Values estimated by a neural network (not simulated directly)

We ran ML-r2SCAN on Y<sub>2</sub>Zn<sub>19</sub>Co<sub>7</sub>Ni<sub>2</sub> intermetallic in I4/mmm and found that its cohesive energy per atom is 2.8 eV per atom. When AgAsO<sub>4</sub> in C2/c is calculated with ML-r²SCAN+rVV10, the cohesive energy per atom is 3.7 eV per atom. We ran ML-r²SCAN+rVV10 on C5H6NO7V3 in P21 and found that its cohesive energy per atom is 5.3 eV per atom. When Y<sub>2</sub>PdGeSi in Cmc2<sub>1</sub> is calculated with ML-r2SCAN, the cohesive energy per atom is 5.2 eV per atom. We ran ML-r2SCAN on Ta2Mn in Cmcm and found that its cohesive energy per atom is 6.4 eV per atom. When Se5H2F4N2 in P-1 is calculated with ML-r²SCAN+rVV10, the cohesive energy per atom is 3.1 eV per atom. When HfScTi<sub>3</sub>Zn intermetallic in Cm is calculated with ML-r2SCAN, the cohesive energy per atom is 4.4 eV per atom. When AgGeTe<sub>4</sub> in P2<sub>1</sub>/m is calculated with ML-r²SCAN+rVV10, the cohesive energy per atom is 2.9 eV per atom. We ran ML-r2SCAN on BaSnSiO<sub>5</sub> in C2/c and found that its cohesive energy per atom is 5.7 eV per atom. We ran ML-r²SCAN+rVV10 on InHS<sub>3</sub> in P2<sub>1</sub> and found that its cohesive energy per atom is 3.2 eV per atom. When CaGdMg<sub>2</sub>W<sub>2</sub>N<sub>7</sub> in Fdd2 is calculated with ML-r2SCAN, the cohesive energy per atom is 5.7 eV per atom. When barium magnesium platinum antimonide (Ba<sub>2</sub>MgPt<sub>4</sub>Sb<sub>3</sub>) in P-4m2 is calculated with ML-r2SCAN, the cohesive energy per atom is 4.5 eV per atom. When ordered Hf<sub>0.5</sub>Ti<sub>0.5</sub>RuBi in Pm is calculated with ML-r2SCAN, the cohesive energy per atom is 5.1 eV per atom. When Hf<sub>3</sub>VSi<sub>6</sub>Ge in C222 is calculated with ML-r2SCAN, the cohesive energy per atom is 5.6 eV per atom. We ran ML-r²SCAN+rVV10 on TaBi<sub>12</sub>C<sub>3</sub>Se<sub>6</sub>S<sub>5</sub> in Amm2 and found that its cohesive energy per atom is 3.7 eV per atom. When rubidium yttrium zirconium chloride (Rb<sub>7</sub>Y<sub>7</sub>ZrCl<sub>22</sub>) in Cm is calculated with ML-r²SCAN+rVV10, the cohesive energy per atom is 4.3 eV per atom. We ran ML-r2SCAN on ErPd₆Sb in No. 123 and found that its cohesive energy per atom is 4.6 eV per atom. When Y2Pt3GeSn4 in P-4m2 is calculated with ML-r2SCAN, the cohesive energy per atom is 4.9 eV per atom. When La<sub>2</sub>Bi<sub>3</sub>ZnGa<sub>4</sub> intermetallic in P-4m2 is calculated with ML-r2SCAN, the cohesive energy per atom is 3.2 eV per atom. When Ba<sub>2</sub>RuCu<sub>3</sub> intermetallic in Imm2 is calculated with ML-r2SCAN, the cohesive energy per atom is 3.6 eV per atom. We ran ML-r2SCAN on Y<sub>3</sub>Ga<sub>3</sub>In<sub>2</sub> intermetallic in Cmcm and found that its cohesive energy per atom is 3.9 eV per atom. When ordered CaMgTe<sub>0.5</sub>SeS<sub>0.5</sub> in Pmc2<sub>1</sub> is calculated with ML-r2SCAN, the cohesive energy per atom is 4.0 eV per atom. We ran ML-r²SCAN+rVV10 on C4H14N2O11S2W in C2/c and found that its cohesive energy per atom is 4.4 eV per atom. We ran ML-r²SCAN+rVV10 on Rb<sub>3</sub>TaGe<sub>11</sub>Si<sub>12</sub> in Pm-3n and found that its cohesive energy per atom is 4.2 eV per atom.